Surrogate-model predictions

Compound & Theory & Remark & Work of separation [J/m^2] \\
\hline
I-42d MgSiAs2(100) with a R-3m SmSI(0001) overlayer & ML-r²SCAN+rVV10 & - & 0.27 \\
I4/mmm TaNi2(001) on P6/mmm LaZn5(10-10) & ML-r²SCAN+rVV10 & - & 3.51 \\
Cmcm BaCu4S3(010) with a R-3m Pt2Te3(0001) overlayer & ML-r²SCAN+rVV10 & this method failed a lab check: work of separation & 0.41 \\
Pm-3m NbIr3(110) on Cmc21 BaZnF4(110) & ML-r²SCAN+rVV10 & this method failed a lab check: work of separation & 1.84 \\
Pm-3m HoMg(100) with a C2/m CuAl(001) overlayer & ML-r²SCAN+rVV10 & - & 3.19 \\
Fm-3m Co2MnSn(100) with a P4/mmm Ba2Nb5O9(001) overlayer & ML-r²SCAN+rVV10 & - & 3 \\
P21/m HfS3(001) with a P63/mmc MgMoN2(0001) overlayer & ML-r²SCAN+rVV10 & - & 1.71 \\
I41/a SrMoO4(001) on P21/m HfSe3(001) & ML-r²SCAN+rVV10 & - & 0.27 \\
I4/mcm Mo5Si3(101) on P63mc AlN(11-20) & ML-r²SCAN+rVV10 & this method failed a lab check: work of separation & 2.69 \\
Pm-3m RbHgF3(110) with a Fm-3m Au(110) overlayer & ML-r²SCAN+rVV10 & this method failed a lab check: work of separation & 0.99 \\
P6222 NbGe2(0001) with a Pm-3m Ni3Si(111) overlayer & ML-r²SCAN+rVV10 & - & 4.25 \\
Pm-3m LaCd(111) with a Fm-3m Pd(111) overlayer & ML-r²SCAN+rVV10 & - & 3.71 \\
R-3m SrSn2As2(0001) with a Pnnm CuSe2(010) overlayer & ML-r²SCAN+rVV10 & - & 0.4 \\
CuAu(101) on SrMoO4(112) (scheelite structure) & ML-r²SCAN+rVV10 & this method failed a lab check: a work of adhesion's change between two substrates & 0.68 \\
CuPd(110) coating on rutile-structured GeO2(101) & ML-r²SCAN+rVV10 & this method failed a lab check: a work of adhesion's change between two substrates & 1.65 \\
P-3m1 BaMg2P2(0001) with a Pbcm TlF(100) overlayer & ML-r²SCAN+rVV10 & - & 0.56 \\
P-3m1 HfS2(0001) with a P63mc Ru7B3(0001) overlayer & ML-r²SCAN+rVV10 & this method failed a lab check: work of separation & 1.83 \\
R-3m RbHoS2(0001) with a Fm-3m CaF2(111) overlayer & ML-r²SCAN+rVV10 & - & 0.16 \\
C2/c Ta2O5(110) with a Cmcm ScGe2(010) overlayer & ML-r²SCAN+rVV10 & this method failed a lab check: work of separation & 1.72 \\
P63/mmc Lu(10-10) on Cm AlGa3N4(010) [wurtzite (11-20)] & ML-r²SCAN+rVV10 & this method failed a lab check: work of separation & 3.09 \\
Ga(010) coating on YAlO3(010) & ML-r²SCAN+rVV10 & this method failed a lab check: a work of adhesion's change between two substrates & 1.84 \\
Pm-3m HfRu(111) with an I4/mmm Y2BiO2(001) overlayer & ML-r²SCAN+rVV10 & - & 3.08 \\
CuAu(101) on CoSi2(111) (fluorite structure) & ML-r²SCAN+rVV10 & this method has passed no lab check, and failed one on pairs that react & 2.84 \\
F-43m BeS(111)B with a Cmcm CaSO4(001) overlayer & ML-r²SCAN+rVV10 & - & 0.6 \\